* Ag24TaP7Se32 (Cm), (11-1) surface: ML-r2SCAN+rVV10 ionization energy 5.31 eV
* glassy 62.2HfO2-22Ta2O5-15.9SiO2 (mol%): ML-r2SCAN+rVV10 (remark: a learned potential made the glass) Young's modulus 111 GPa
* As3Ni8S3Sc4Zn2 (P-4m2, no. 115): ML-DFT (r2SCAN) shear modulus 57 GPa
* Ni/Ge(111) contact: ML-r2SCAN with HSE06 band edges (remark: this method failed a lab check) electron barrier 0.64 eV
* Ba5FO12P3 (P1, no. 1): ML-r2SCAN+rVV10 hole mass 13.0 m_e
* InP0.875As0.125/Ga0.6875In0.3125As heterojunction on InP(110): ML-HSE06+SOC (remark: this method failed a lab check) hole barrier from the first layer into the second -0.41 eV
* Ga2InRbTe4 (I422, no. 97): ML-hybrid DFT (HSE06) predicted band gap 1.24 eV
* Ba3Te2 (R-3m, no. 166): ML-r2SCAN+rVV10 predicted band gap 0.00 eV
* IrPd7Sb6Zn2 (P-3m1, no. 164), (10-12) surface plane: ML-RPBE adsorption energy of C by RPBE 3.33 eV
* AsO4Y (I41/amd, no. 141), Pm_{Y} center, in the growth that favours it most: ML-r2SCAN with HSE06 band edges (remark: further charges may be stable) formation energy with Fermi level in mid gap -0.03 eV
* Ge32K27Li5 (P1, no. 1): ML-DFT (r2SCAN) electronic permittivity by r2SCAN 6.37
* amorphous Si78Zr11Al11 oxide: ML-r2SCAN+rVV10 (remark: a learned potential made the glass) Young's modulus 69 GPa
* RhSbSe (P213, no. 198), Cl_{Se} center, in the growth that favours it most: ML-r2SCAN with HSE06 band edges (remark: further charges may be stable) formation energy with Fermi level in mid gap 0.69 eV
* Y27Pd2C4 (Cmmm): ML-DFT-PBEsol phonon-limited resistivity at 300 K 216 μΩ cm
* amorphous Ge14As4S73Si9: ML-r2SCAN with HSE06's shift (remark: a learned potential made the glass; this method failed a lab check) predicted Tauc gap 2.42 eV
* RbSb2Se4Tl (F-43m, no. 216): ML-hybrid DFT (HSE06) predicted band gap 1.15 eV